Learned estimates of DFT results for possibly hypothetical materials (not calculations)

We ran ML-r2SCAN meta-GGA on amorphous Si62Ti33B5 oxynitride with 55% N (remark: a learned potential made the glass) and found that its static dielectric constant is 11.8.
When the In₀.₂₅Al₀.₇₅As₀.₆₂₅P₀.₃₇₅–GaAs₀.₆₈₇₅P₀.₃₁₂₅ heterointerface, coherently strained to (001)-oriented InP is calculated with ML-HSE06 with spin–orbit coupling (remark: this method failed a lab check), the electron barrier from the first layer into the second is -0.25 eV.